compound & space group & method & energy of the next conduction band above the lowest one [eV] \\
\hline
LiCu$_{2}$PSe$_{4}$ & P1 & ML-DFT (r2SCAN) & 0.56 \\
Cs$_{2}$TlGa$_{3}$F$_{12}$ & R-3m & ML-DFT (r2SCAN) & 1.13 \\